hexagonal Sr(0001)/tetragonal SrS2(112) junction by ML-r²SCAN+rVV10 (remark: this method failed a lab check) => ideal work of separation (W_sep) 1.88 J m⁻²
amorphous Hf0.95Al0.05O1.114N0.574 by ML-r²SCAN+rVV10 (remark: a learned potential made the glass) => elastic modulus (E) 165 GPa